Approximate values: calculated results with some random noise added.

For a Mg-for-B substitution next to a Mg-for-B substitution in h-boron nitride (P63/mmc, no. 194) (remark: Mg_B–Mg_B can rearrange into a lower defect), approximate HSE06 hybrid DFT gives the ε(0/-2) − E_v as 3.06 eV.
Within the approximate HSE06 hybrid DFT approximation, the ε(0/-1) − E_v for a C-for-O substitution next to a F-for-O substitution in α-alumina (remark: C_O–F_O(-1) has rearranged away from the named sites) takes the value about 4.5 eV.
In approximate HSE06 hybrid DFT, the ε(+1/0) − E_v associated with an O-for-N substitution next to a native N interstitial in wurtzite gallium nitride (remark: the host may rearrange around O_N–N_i(+1)) is 1.2 eV.
For an Al-for-Ge substitution next to an O vacancy defect in rutile germanium dioxide (P42/mnm, no. 136), the approximate r2SCAN meta-GGA ε(+1/-1) − E_v is 1.85 eV.
Approximate HSE06 hybrid DFT ε(+3/+2) − E_v for an O vacancy defect next to a Zr vacancy defect in zirconium silicate (I41/amd, no. 141) (remark: the host may rearrange around v_O–v_Zr(+3); v_O–v_Zr(+3) may not be converged; the host may rearrange around v_O–v_Zr(+2); v_O–v_Zr(+2) may not be converged): about 0.54 eV.
Modelling a Si-for-Y substitution in bixbyite yttrium oxide (remark: some electrons of Si_Y(-2) may be the host's own) with approximate HSE06 hybrid DFT, one finds that the ε(-1/-2) − E_v is about 5.74 eV.
With the approximate r2SCAN meta-GGA functional, the ε(+1/0) − E_v for a Ca vacancy defect next to a F vacancy defect in alpha-calcium fluoride (remark: the host may rearrange around v_Ca–v_F(+1)) works out to about 0.0 eV.
Turning to a Mg-for-Al substitution next to a Zr-for-Al substitution in wurtzite aluminum nitride (P63mc, no. 186), the approximate r2SCAN meta-GGA ε(0/-1) − E_v amounts to 4.96 eV.
The ε(0/-1) − E_v for Mg on Ga's site next to a vacancy of Ga in wurtzite GaN (P63mc) (remark: the host may rearrange around Mg_Ga–v_Ga(0); Mg_Ga–v_Ga can rearrange into a lower defect), according to approximate r2SCAN meta-GGA, is about -0.14 eV.
At the approximate r2SCAN meta-GGA level, the ε(+2/0) − E_v for As on Ge's site next to Sb on Ge's site in diamond-cubic Ge (Fd-3m) is about 0.4 eV.
[approximate r2SCAN meta-GGA] The ε(+3/+1) − E_v for a Cl-for-S substitution next to a S vacancy defect in zinc-blende ZnS is about 0.19 eV.
Modelling a Li-for-Zn substitution next to a W-for-In substitution in IGZO (P2/m, no. 10, ordered alloy) with approximate r2SCAN meta-GGA, one finds that the ε(+1/0) − E_v is 1.89 eV.
Approximate HSE06 hybrid DFT | a Mo-for-In substitution next to a native O interstitial in bixbyite indium oxide (Ia-3, no. 206) | ε(+1/0) − E_v | 2.1 eV
Using approximate PBE0, we find that the ε(+1/0) − E_v for a Hf-for-In substitution next to a Zn-for-In substitution in cubic indium oxide is 0.38 eV.
